Estimated by a model fitted to DFT

According to ML-estimated r²SCAN, the F–vacancy pair moving on the Au sublattice in Au has a migration barrier of 0.49 eV.